Predictions of a model fitted to DFT for known or invented materials.

Ca3NCl3(11-1) [C2/c]; ML-r²SCAN+rVV10; valence band maximum below the vacuum level: 4.63 eV
Ca2Al5F19 (calcium aluminum fluoride) [P2_1/m], (001) face; ML-DFT-r2SCAN; valence band maximum below the vacuum level: 9.51 eV